Estimated by a model fitted to DFT

At the surrogate r2SCAN+rVV10 level, the hcp Er(10-10)/trigonal Ta2C(0001) interface shows a work of separation of 3.5 J/m².

According to surrogate r2SCAN+rVV10, P6/mmm LaCu2(0001) on F-43m InAs(110) (remark: this method failed a lab check: work of separation) has a work of separation of 1.58 J/m².

According to surrogate r2SCAN+rVV10, the hexagonal PdTe(10-10)/hexagonal Ti3Se4(10-10) interface has a work of separation of 1.07 J/m².

According to surrogate r2SCAN+rVV10, the trigonal Ti2O(01-11)/orthorhombic Zr3AlN(001) interface has a work of separation of 2.82 J/m².

At the surrogate r2SCAN+rVV10 level, the spinel ZnCr2O4(100)/orthorhombic BaSiN2(010) interface shows a work of separation of 1.09 J/m².

At the surrogate r2SCAN+rVV10 level, the rutile RuO2(110)/PbFCl-type LaSF(001) interface (remark: this method failed a lab check: work of separation) shows a work of separation of 1.09 J/m².

At the surrogate r2SCAN+rVV10 level, the orthorhombic ScAlO3(100)/cubic RbAu(110) interface shows a work of separation of 0.89 J/m².

According to surrogate r2SCAN+rVV10, the α-Pt2Si(101)/zircon-type YVO4(100) interface (remark: this method failed a lab check: work of separation) has a work of separation of 0.69 J/m².

At the surrogate r2SCAN+rVV10 level, the L12 ScRh3(110)/NaTl-type LiGa(110) interface shows a work of separation of 3.42 J/m².

At the surrogate r2SCAN+rVV10 level, the hcp Lu(0001)/cubic ZrRh3(111) interface shows a work of separation of 4.23 J/m².

According to surrogate r2SCAN+rVV10, P-4m2 InGaSb2(100) [zincblende (110)] on Cc Cu2GeS3(010) has a work of separation of 0.6 J/m².

At the surrogate r2SCAN+rVV10 level, the cubic YB12(110)/monoclinic Pd7Se2(001) interface shows a work of separation of 3.01 J/m².

According to surrogate r2SCAN+rVV10, the CsCl-type TmTl(100)/orthorhombic AlGaN2(100) [wurtzite (11-20)] interface (remark: this method failed a lab check: work of separation) has a work of separation of 3.27 J/m².

According to surrogate r2SCAN+rVV10, the cubic ScSe(100)/cubic RbF(100) interface (remark: this method failed a lab check: work of separation) has a work of separation of 0.53 J/m².

At the surrogate r2SCAN+rVV10 level, 4H SiC(0001)A on P-3m1 SrMg2N2(0001) shows a work of separation of 2.81 J/m².

According to surrogate r2SCAN+rVV10, Pm-3m TiRe(110) on R-3 In6WO12(12-3-1) (remark: this method failed a lab check: work of separation) has a work of separation of 3.28 J/m².

At the surrogate r2SCAN+rVV10 level, Im-3m V(111) on P-3m1 CaMg2Sb2(0001) (remark: this method failed a lab check: work of separation) shows a work of separation of 2.11 J/m².

According to surrogate r2SCAN+rVV10, the orthorhombic Ti9Se2(100)/AlB2-type YSi2(11-20) interface has a work of separation of 2.94 J/m².

At the surrogate r2SCAN+rVV10 level, the hexagonal La(0001)/monoclinic MoO2(10-1) interface shows a work of separation of 3.15 J/m².

At the surrogate r2SCAN+rVV10 level, a film of Re(0001) on TiAl-terminated antiperovskite-structured Ti3AlC(111) (remark: this method has passed no lab check, and failed one on pairs that react) shows a work of separation of 5.19 J/m².

At the surrogate r2SCAN+rVV10 level, the tetragonal YSi2(001)/tetragonal Rb2CaH4(001) interface (remark: this method failed a lab check: work of separation) shows a work of separation of 0.36 J/m².

At the surrogate r2SCAN+rVV10 level, the tetragonal CoPt(001)/tetragonal MgH2(110) interface (remark: this method failed a lab check: work of separation) shows a work of separation of 2.79 J/m².

According to surrogate r2SCAN+rVV10, P63/mmc MnSb(10-10) on Fm-3m PtSn2(111) has a work of separation of 1.11 J/m².

At the surrogate r2SCAN+rVV10 level, the AlB2-type ThNi2(10-10)/cubic ZrRu(110) interface shows a work of separation of 4.31 J/m².